Output of a DFT surrogate for materials that may not exist:

Within ML-r²SCAN, a film of Gd3Si5 on In2AsP (001) is found to have a specific interface energy γ_i of -0.11 J/m^2. a film of rhodium silicide on gallium nitride (0001) was studied in ML-r²SCAN, where its specific interface energy γ_i equals 1.56 J/m^2. a film of zirconium monogermanide on AlGaN2 (0001) was studied in ML-r²SCAN, where its specific interface energy γ_i equals 1.04 J/m^2. a film of cobalt distannide on zinc oxide (0001) was studied in ML-r²SCAN, where its specific interface energy γ_i equals 0.76 J/m^2.